Rough figures, taken from calculations and perturbed at random.

The shift of the VBO and CBO (Al0.25Ga0.75N − GaN) that approximate HSE06 assigns to Fe in place of Al or Ga at the interface of Al0.25Ga0.75N on GaN(0001) (2.85×10¹⁴ per cm²) is about -0.01 eV.
At the approximate HSE06 level, the change in band offsets (germanium relative to silicon) for an interfacial Sn_Ge or Sn_Si defect in the Ge/Si(001) heterostructure (1.69×10¹⁴ per cm²) is about 0.0 eV.
Entry for the Si/Si0.75Ge0.25(001) heterojunction with O incorporated interstitially at the interface (1.66×10¹⁴ per cm²) (remark: the alloy is an ordered stand-in; a nearly equal site gives another shift): approximate r²SCAN change in band lineup (Si minus Si0.75Ge0.25) = 0.0 eV.
[approximate HSE06] The shift of the VBO and CBO (In0.25Ga0.75N − GaN) for scandium substituted for gallium or indium at the interface between In0.25Ga0.75N and the GaN(0001) substrate (2.85×10¹⁴ per cm²) (remark: a nearly equal site gives another shift) is about 0.13 eV.
The shift of the VBO and CBO (AlN − GaN) for Mn in place of Al or Ga at the interface of AlN on GaN(0001) (2.85×10¹⁴ per cm²) (remark: a nearly equal site gives another shift), according to approximate HSE06, is about -0.24 eV.
In the approximate r²SCAN description of an interfacial C_Ge or C_Si defect in the Ge/Si(110) heterostructure (0.8×10¹⁴ per cm²), the change in band offsets (germanium relative to silicon) is about 0.01 eV.
The approximate r²SCAN number for the shift of the VBO and CBO (In0.25Ga0.75As − GaAs) of N in place of As at the interface of In0.25Ga0.75As on GaAs(001) (0.78×10¹⁴ per cm²) is about 0.01 eV.
Using approximate r²SCAN, we find that the shift in band alignment of GaP with respect to silicon for Pb substituting for Si at the interface between GaP and the Si(001) substrate (0.84×10¹⁴ per cm²) is 0.07 eV.
The approximate r²SCAN functional places the shift in band alignment of Si0.5Ge0.5 with respect to germanium for Pb in place of Ge or Si at the interface of Si0.5Ge0.5 on Ge(001) (0.78×10¹⁴ per cm²) (remark: the alloy is an ordered stand-in) at about 0.03 eV.
With approximate r²SCAN, the change in band offsets (germanium relative to silicon) for an interfacial Pb_Ge or Pb_Si defect in the Ge/Si(001) heterostructure (0.84×10¹⁴ per cm²) is -0.01 eV.
